Estimates, from a fitted model

# ML-estimated highest Raman-active frequency [cm^-1]; ML-estimated volume per atom [Å³ per atom]; ML-estimated bulk modulus [gigapascals]; ML-estimated thermal conductivity λ [W/m·K]; ML-estimated shear modulus [GPa]
Sr0.7Ba0.3TiGe3O9 = 937, 13.63, 102, 1.9, 46
Rb2NaMnC6N6 = 2127, 18.83, 22.8, 1.6, 11
Ca2MnMoO6 = 758, 11.94, 137, 2.3, 62
CuF2H4Mn2O4 = 2698, 9.79, 62, 2.5, 28
BaNbO6Sr2 = 773, 15.69, 100, 1.5, 47
CeN2Na2 = 538, 15.65, 75, 6.3, 46
BiBr3La3 = 178, 33.6, 36.3, 2.5, 18
cesium lithium tungstate [No. 216] = 960, 19.39, 22.6, 1.5, 12
GaKN2Na2 = 606, 15.65, 55, 3.0, 31
BrH8N4P = 3594, 10.83, 17.1, 1.8, 9
CrTeSe3.7O0.3 [No. 10] = 367, 23.3, 35.9, 1.2, 20
As2LiO4 = 847, 14.27, 26.1, 2.0, 15
sulfur tetrabromide = 414, 32.7, 8.6, 1.0, 4.8
GdO4Sb = 755, 13.14, 147, 5.7, 64
Au2CdO8Si2 [No. 62] = 966, 13.28, 72, 3.5, 34
Mg2As0.31P1.69O7 = 1221, 11.06, 114, 3.5, 62
S0.06Se1.94Tb0.33V = 313, 20.1, 84, 1.5, 40
BiCoNb = 241, 18.46, 136, 10, 56
NaO5PrSc2 = 685, 12.86, 128, 2.3, 70
BiTi [No. 164] = 238, 23.7, 71, 4.0, 38
Sm2Be2SiO7 [P-421m] = 1011, 11.03, 167, 3.4, 80
F6ScSm = 592, 17.44, 58, 3.5, 35
In2NiS5Sr = 371, 22.4, 50, 1.4, 24
SSbW = 392, 20.0, 105, 7.9, 53
O3Ta2 = 718, 12.56, 181, 7.1, 90
B7La2Y3 = 698, 15.59, 110, 23, 79
Ce0.78Zr0.22SiO4 = 975, 12.82, 154, 6.0, 63
SrSi2(LaO4)2 [Pnma] = 957, 13.74, 112, 2.2, 55
ClSTm = 316, 26.0, 30.7, 3.6, 19
BCl20Cs3Sb7 = 532, 31.0, 12.7, 0.44, 5.9
CSr3 = 323, 40.2, 17.5, 11, 6.9
MnSbSe3 = 226, 24.6, 33.9, 1.5, 17